These calculated values have been blurred a little, so none is exact

{"formula": "trigonal germania", "sg": "#152", "case": "migration of the carbon interstitial, α-quartz, charge state 0", "xc": "approximate r2SCAN meta-GGA", "Em along [0 0 1] [eV]": 2.86}
{"formula": "orthorhombic hafnia", "sg": "#29", "case": "migration of the phosphorus interstitial, polar orthorhombic, charge state +5", "xc": "approximate r2SCAN meta-GGA", "Em along [0 0 1] [eV]": 1.46}